# Approximate values from a learned model for materials that may not exist (not first-principles results)

ML-r²SCAN gives the (0001) surface of BaZr4(AsO4)6 in R-3 (from the bulk band edges) an ionization energy of 8.06 eV. ML-r²SCAN+U gives the (110) CaMgAl₂H₁₀ surface in Cmcm (from the bulk band edges) an ionization energy of 6.57 eV.